ML-r²SCAN+rVV10 with HSE06 band edges predicts that a missing selenium atom (VSe) in potassium selenide in P-6m2, No. 187 (growth conditions giving the lowest defect formation energy) (remark: further charges may be stable) has a ΔH$_f$ (E$_F$ = E$_{VBM}$ + E$_g$/2) of -0.38 eV. ML-r²SCAN with HSE06 band edges predicts that indium on the cadmium site (InCd) in CdAu$_2$GeS$_4$ in Pna2$_1$, No. 33 (growth conditions giving the lowest defect formation energy) (remark: further charges may be stable) has a ΔH$_f$ (E$_F$ = E$_{VBM}$ + E$_g$/2) of 0.46 eV. ML-r²SCAN with HSE06 band edges predicts that a missing niobium atom (VNb) in In$_2$NbO$_5$ in Pbcn, No. 60 (growth conditions giving the lowest defect formation energy) (remark: further charges may be stable) has a ΔH$_f$ (E$_F$ = E$_{VBM}$ + E$_g$/2) of 3.76 eV. ML-r²SCAN with HSE06 band edges predicts that the phosphorus self-interstitial (P$_{\mathrm{i}}$) in strontium phosphide in Ia-3, No. 206 (growth conditions giving the lowest defect formation energy) (remark: further charges may be stable) has a ΔH$_f$ (E$_F$ = E$_{VBM}$ + E$_g$/2) of 1.43 eV. an ML model of the study of a defect (r²SCAN, against HSE06's band edges) predicts that silicon on the sulfur site (SiS) in MgZn$_3$S$_4$ in Pmn2$_1$, No. 31 (remark: further charges may be stable) has a defect formation energy at mid-gap under the most favorable growth conditions of 3.32 eV. ML-r²SCAN+rVV10 with HSE06 band edges gives In vacancy in Ag2InAlTe4 in I-4 (in the growth that favours it most) (remark: further charges may be stable) a ΔH$_f$ (E$_F$ = E$_{VBM}$ + E$_g$/2) of 1.54 eV. an ML model of the study of a defect (r²SCAN, against HSE06's band edges) gives interstitial Cu in Sc4Hf3O12 in P1 (remark: further charges may be stable) a defect formation energy at mid-gap under the most favorable growth conditions of 2.82 eV. an ML model of the study of a defect (r²SCAN, against HSE06's band edges, with one trapped carrier's self-interaction removed) predicts that magnesium on the aluminum site (MgAl) in AgAlSnS$_4$ in I-4, No. 82 (remark: further charges may be stable) has a defect formation energy at mid-gap under the most favorable growth conditions of 0.63 eV. ML-r²SCAN with HSE06 band edges gives germanium on the aluminum site (GeAl) in aluminium selenide in Cc, No. 9 (growth conditions giving the lowest defect formation energy) (remark: further charges may be stable) a ΔH$_f$ (E$_F$ = E$_{VBM}$ + E$_g$/2) of 0.92 eV. an ML model of the study of a defect (r²SCAN, against HSE06's band edges) gives interstitial selenium (Se$_{\mathrm{i}}$) in Be$_2$SiCN$_4$ in Pc, No. 7 (remark: further charges may be stable) a defect formation energy at mid-gap under the most favorable growth conditions of 8.67 eV. ML-r²SCAN with HSE06 band edges predicts that Eu vacancy in CaEu2WO7 in Cmcm (in the growth that favours it most) (remark: further charges may be stable) has a ΔH$_f$ (E$_F$ = E$_{VBM}$ + E$_g$/2) of 2.64 eV. ML-r²SCAN with HSE06 band edges predicts that chlorine on the oxygen site (ClO) in strontium metasilicate in Pm-3m, No. 221 (growth conditions giving the lowest defect formation energy) (remark: further charges may be stable) has a ΔH$_f$ (E$_F$ = E$_{VBM}$ + E$_g$/2) of 4.14 eV. ML-r²SCAN with HSE06 band edges gives Se on Te's site in Ag2Ga2Se3Te in C2 (in the growth that favours it most) (remark: further charges may be stable) a ΔH$_f$ (E$_F$ = E$_{VBM}$ + E$_g$/2) of -0.06 eV. an ML model of the study of a defect (r²SCAN, against HSE06's band edges) gives the N vacancy in In₂ErN₃ in Cmc2₁ (remark: further charges may be stable) a defect formation energy at mid-gap under the most favorable growth conditions of 0.30 eV. ML-r²SCAN with HSE06 band edges predicts that aluminum on the silicon site (AlSi) in Cu$_2$ZnSiTeS$_3$ in Cm, No. 8 (growth conditions giving the lowest defect formation energy) (remark: further charges may be stable) has a ΔH$_f$ (E$_F$ = E$_{VBM}$ + E$_g$/2) of 0.07 eV. ML-r²SCAN+rVV10 with HSE06 band edges gives antisite arsenic on the bismuth sublattice (AsBi) in Bi$_3$AsS$_3$ in P2$_1$/m, No. 11 (growth conditions giving the lowest defect formation energy) (remark: further charges may be stable) a ΔH$_f$ (E$_F$ = E$_{VBM}$ + E$_g$/2) of 0.29 eV. an ML model of the study of a defect (r²SCAN+rVV10, against HSE06's band edges) gives magnesium on the lithium site (MgLi) in LiPtAsS$_2$ in P2$_1$, No. 4 (remark: further charges may be stable) a defect formation energy at mid-gap under the most favorable growth conditions of 0.66 eV. ML-r²SCAN with HSE06 band edges gives yttrium on the scandium site (YSc) in ScInO$_3$ in Pnma, No. 62 (growth conditions giving the lowest defect formation energy) (remark: further charges may be stable) a ΔH$_f$ (E$_F$ = E$_{VBM}$ + E$_g$/2) of 0.41 eV. an ML model of the study of a defect (r²SCAN, against HSE06's band edges) predicts that interstitial zinc (Zn$_{\mathrm{i}}$) in STO in Pm-3m, No. 221 (remark: further charges may be stable) has a defect formation energy at mid-gap under the most favorable growth conditions of 1.95 eV. ML-r²SCAN with HSE06 band edges gives cobalt on the silver site (Co$_{\mathrm{Ag}}$) in Ag$_2$VO$_3$H in C2/c, No. 15 (growth conditions giving the lowest defect formation energy) (remark: further charges may be stable) a ΔH$_f$ (E$_F$ = E$_{VBM}$ + E$_g$/2) of 1.34 eV. an ML model of the study of a defect (r²SCAN, against HSE06's band edges) predicts that Al on Hf's site in CeHf3O8 in P1 (remark: further charges may be stable) has a defect formation energy at mid-gap under the most favorable growth conditions of 1.83 eV. an ML model of the study of a defect (r²SCAN, against HSE06's band edges, with one trapped carrier's self-interaction removed) gives manganese on the vanadium site (Mn$_{\mathrm{V}}$) in BaV$_8$O$_{21}$ in P-1, No. 2 (remark: further charges may be stable) a defect formation energy at mid-gap under the most favorable growth conditions of 1.37 eV. ML-r²SCAN+rVV10 with HSE06 band edges gives carbon on the arsenic site (CAs) in silicon diarsenide in Pbam, No. 55 (growth conditions giving the lowest defect formation energy) (remark: further charges may be stable) a ΔH$_f$ (E$_F$ = E$_{VBM}$ + E$_g$/2) of 1.93 eV. ML-r²SCAN with HSE06 band edges predicts that As on Se's site in Mg2GeSe4 in Pnma (in the growth that favours it most) (remark: further charges may be stable) has a ΔH$_f$ (E$_F$ = E$_{VBM}$ + E$_g$/2) of 1.51 eV. ML-r²SCAN with HSE06 band edges gives a missing beryllium atom (VBe) in CuBeGaS$_3$ in Cm, No. 8 (growth conditions giving the lowest defect formation energy) (remark: further charges may be stable) a ΔH$_f$ (E$_F$ = E$_{VBM}$ + E$_g$/2) of -0.30 eV. ML-r²SCAN with HSE06 band edges predicts that a missing selenium atom (VSe) in Zn$_2$SeS in P3m1, No. 156 (growth conditions giving the lowest defect formation energy) (remark: further charges may be stable) has a ΔH$_f$ (E$_F$ = E$_{VBM}$ + E$_g$/2) of 1.84 eV. ML-r²SCAN with HSE06 band edges gives interstitial zinc (Zn$_{\mathrm{i}}$) in Mg$_6$GeO$_8$ in Fm-3m, No. 225 (growth conditions giving the lowest defect formation energy) (remark: further charges may be stable) a ΔH$_f$ (E$_F$ = E$_{VBM}$ + E$_g$/2) of 1.23 eV. an ML model of the study of a defect (r²SCAN, against HSE06's band edges) predicts that interstitial Al in InB3P4 in I-42m (remark: further charges may be stable) has a defect formation energy at mid-gap under the most favorable growth conditions of 5.01 eV. ML-r²SCAN+rVV10 with HSE06 band edges predicts that the boron self-interstitial (B$_{\mathrm{i}}$) in AgHg$_2$BS$_4$ in I-42m, No. 121 (growth conditions giving the lowest defect formation energy) (remark: further charges may be stable) has a ΔH$_f$ (E$_F$ = E$_{VBM}$ + E$_g$/2) of 1.39 eV. an ML model of the study of a defect (r²SCAN+rVV10, against HSE06's band edges) predicts that phosphorus on the sulfur site (PS) in AsS$_2$ in P2$_1$, No. 4 (remark: further charges may be stable) has a defect formation energy at mid-gap under the most favorable growth conditions of 1.51 eV. ML-r²SCAN with HSE06 band edges predicts that cobalt on the cadmium site (CoCd) in Li$_2$CdGeTeS$_3$ in Cm, No. 8 (growth conditions giving the lowest defect formation energy) (remark: further charges may be stable) has a ΔH$_f$ (E$_F$ = E$_{VBM}$ + E$_g$/2) of 0.40 eV. ML-r²SCAN with HSE06 band edges predicts that nitrogen on the oxygen site (NO) in post-aragonite barium carbonate (growth conditions giving the lowest defect formation energy) (remark: further charges may be stable) has a ΔH$_f$ (E$_F$ = E$_{VBM}$ + E$_g$/2) of 1.75 eV.